a-Y0.45B0.3Si0.25Ox by ML-r²SCAN+rVV10 (remark: a learned potential made the glass) => density 3.8 g/cm3
K4Na4Y2Te3S4 (P-1) by ML-r²SCAN+rVV10 => predicted Eg 2.3 eV